| compound | symmetry | case | method | remark | result |
|---|---|---|---|---|---|
| Ca3Ge8P14 | P2_1/c, monoclinic | vacancy on the Ge sublattice, in the growth that favours it most | ML-r2SCAN with HSE06 band edges | further charges may be stable | formation energy ΔEf with the Fermi level at the center of the bandgap 1.05 eV |
| FeCoMg2LiS5 | P1, triclinic | - | ML-HSE06+D3 | - | predicted VBM–CBM gap 2.52 eV |
| Cu2Fe2Zn2O2F15 | P1, triclinic | - | ML-r2SCAN+U and HSE06 | - | εs 8.2 |
| amorphous Al20Sb14Se25Te41 | - | - | ML-r2SCAN+rVV10 | a learned potential made the glass | E-modulus 22.9 GPa |
| Sb(0001) (R-3m)/Y3Al5O12(110) (Ia-3d) | - | - | ML-r2SCAN+rVV10 with HSE06 band edges | this method failed a lab check | Schottky barrier height for electrons 2.85 eV |
| ZnSe1−xTex (x = 0.8125)/InP heterojunction on ZnSe0.3125Te0.6875(110) | - | - | ML-HSE06+SOC | this method failed a lab check | valence band offset ΔEv (positive if lower in InP) 0.26 eV |
| non-crystalline Ga0.43Zn0.33Si0.24O1.455 | - | - | ML-r2SCAN | a learned potential made the glass | low-frequency dielectric constant 9.5 |
| β-(AlxGa1−x)2O3 (x = 0.25)/β-AlInxGa1−xO3 (x = 0.5) heterojunction on β-Ga2O3(010) | - | - | an ML model of a dielectric-dependent hybrid+SOC | this method failed a lab check | conduction band offset ΔEc (positive if lower in β-Al0.5Ga1.5O3) -0.44 eV |
| MgSeO4 (magnesium selenate) | I4_1/a, tetragonal | (001) facet | ML-r2SCAN | - | ionization potential (IP) 8.50 eV |
| CuHf2Na3Cs3O8 | P2_1, monoclinic | (001) facet | ML-r2SCAN | - | ionization potential (IP) 2.54 eV |
| non-crystalline Zn0.88Al0.12OxNy (N/(N+O) = 0.14) | - | - | ML-r2SCAN+rVV10 | a learned potential made the glass | E-modulus 96 GPa |
| bilayer Y5As2S4 | - | - | ML-r2SCAN+rVV10 | this method failed a lab check | interfacial work of separation 0.325 J m-2 |